formula	theory	remark	work of interfacial separation [J/m2]
orthorhombic Nb2C(100) deposited on rhombohedral MgAl2Se4(0001)	ML-r²SCAN+rVV10	this method failed a lab check	0.98
I4/mmm In(101) on Pnma Ca2Si(001), fit 2	ML-r²SCAN+rVV10	this method failed a lab check	1.27
cubic PdCu3(111) deposited on cubic VH2(110), coincidence cell 3	ML-r²SCAN+rVV10	this method failed a lab check	2.61
orthorhombic Fe3C(011) deposited on orthorhombic Cd2GeAs4(100)	ML-r²SCAN+rVV10	this method failed a lab check	2.06